Rough figures, taken from calculations and perturbed at random

We ran approximate r²SCAN on manganese diffusing interstitially in rhombohedral yttrium oxyfluoride (q = +2, unpaired electrons: 5) (remark: In r2SCAN the search met a form with two or more host atoms on other elements' sites, 2.6 eV under the path's top) and found that its migration energy for two-dimensional diffusion in the (0 0 1) plane is 3.07 eV.